Estimates, from a fitted model

For each compound: ML-estimated room-temperature thermal conductivity [W m⁻¹ K⁻¹]; ML-estimated formation energy [eV atom⁻¹]; ML-estimated linear expansion coefficient [10⁻⁶/K]
CoSn3 = 14.2 -0.11 15
In2Re = 10.3 0.06 10
Zn0.37Cd0.63Te = 2.43 -0.53 6.7
LiHSe (Pmc21) = 3.34 -0.72 23
MgSnSeO6 = 7.4 -1.70 8
Sc2SnO5 = 7.9 -3.19 7.2
ZrTl4Te4 = 0.351 -0.54 18
TiSiO4 = 6.1 -3.20 4.9
KLiZnP2Se7 = 0.95 -0.66 21
SnPbSe2 = 0.95 -0.46 20
K3SiH7 = 1.51 -0.23 32
Rb3EuP2O8 = 2.45 -2.81 16
Rb0.75K0.25GdW2O8 = 2.72 -2.69 13
V0.71Ta0.29S2 = 4.51 -1.04 13
Sc0.47Yb1.53Si2O7 = 3.87 -3.50 4.4
La0.005Ca1.995Nb2O7 = 1.49 -3.16 10